LaRuGa2 (Pnma) | ML-r²SCAN | ρ_0λ product 52.0 ×10⁻¹⁶ Ω m²
Pt5B6Zn (Immm) | ML-r²SCAN | ρ_0λ product 18.6 ×10⁻¹⁶ Ω m²
AlPt9Y2 (Cmmm) | ML-r²SCAN | ρ_0λ product 15.1 ×10⁻¹⁶ Ω m²
V2NiAu (P4/mmm) | ML-r²SCAN | ρ_0λ product 10.2 ×10⁻¹⁶ Ω m²